Approximate values from a learned model for materials that may not exist (not first-principles results)

ordered Sr2Ba3O13P3 in P-3, no. 147; ML-DFT-r2SCAN; shear elastic modulus 33.0 GPa
BiPd2Te2 in P63/mmc; ML-DFT-r2SCAN; shear elastic modulus 18.8 GPa
Ba4GeO in C2/c, no. 15; ML-DFT-r2SCAN; shear elastic modulus 6.6 GPa
Ga2NiS4 in R-3m; ML-r2SCAN+rVV10; shear elastic modulus 26.2 GPa
In3Ta2S4 in Pmma, no. 51; ML-DFT-r2SCAN; shear elastic modulus 25.0 GPa
Hf4MgAlC2 in P-6m2, no. 187; ML-DFT-r2SCAN; shear elastic modulus 83 GPa
FeHfTe2 in P-4m2, no. 115; ML-r2SCAN+rVV10; shear elastic modulus 20.9 GPa
Tb3Ir2Ge3 in Cmcm, no. 63; ML-DFT-r2SCAN; shear elastic modulus 59 GPa